These calculated values have been blurred a little, so none is exact

Within approximate HSE06, Hf at a La site next to Y at a La site in hexagonal La2O3 (P-3m1) is found to have a pair binding energy at total charge -1 of 0.46 eV.
A nearest-neighbor pair of a vacancy on the C site and Al replacing a Si atom in 4H-SiC was studied in approximate HSE06, where its equilibrium binding energy at the conduction band's bottom equals 0.14 eV.